Values estimated by a neural network for materials that may not exist

Within ML-r2SCAN meta-GGA, GaIn₂Ni₂ (Pna2₁, No. 33) is found to have an E_form of -0.24 eV/atom.

Within ML-r2SCAN meta-GGA, CaEuGe (Pnma, No. 62) is found to have a G-modulus of 25.7 GPa.

Within ML-r2SCAN+rVV10, CdIn₈Mg₇Ta₁₆ (C2/m, No. 12) is found to have an incompressibility of 106 GPa.

Zn4InAsSe4 (R3m) was studied in ML-r2SCAN+rVV10, where its G-modulus equals 29.1 GPa.

Within ML-r2SCAN+rVV10 with HSE06 band edges, the Au(111)/monolayer HfSe₂ junction (remark: this method failed a lab check) is found to have an electron injection barrier of 0.25 eV.

amorphous Ti₀.₅₆Ta₀.₄₄Ox was studied in ML-r2SCAN+rVV10 (remark: a learned potential made the glass), where its Young modulus equals 104 GPa.

Within ML-r2SCAN meta-GGA, a neutral Ba vacancy in BaTiO3 (I4/m) (Ba-rich) is found to have a formation enthalpy of 9.73 eV.

Within ML-HSE06 hybrid DFT, Ga(SeO4)F (C2/c) is found to have an optical permittivity ε_opt of 2.81.

amorphous Pb–C–N (8 at.% Pb, 84 at.% C and 8 at.% N, ρ = 3.260 g/cm³) was studied in ML-r2SCAN+rVV10 (remark: a learned potential made the glass), where its Young modulus equals 570 GPa.

Within ML-r2SCAN+rVV10, 2L-Bi₂TeS₂ (remark: this method failed a lab check) is found to have a separation energy per unit area of 0.278 J/m^2.

I₂SeSn₂ (R3̄m, No. 166) was studied in ML-r2SCAN+rVV10, where its E_form equals -0.48 eV/atom.

Ca₃InRh (Fmmm, No. 69) was studied in ML-r2SCAN meta-GGA, where its G-modulus equals 13.8 GPa.